Machine-learning estimates, not calculations

Formula, System, Theory, Energy released by the reaction Se_Si(+1) + Li_i(+1) → Se_Si–Li_i(+2) [eV]
diamond cubic Si, interstitial Li atom as a nearest neighbour of substitutional Se on the Si site, ML-estimated HSE06, -0.23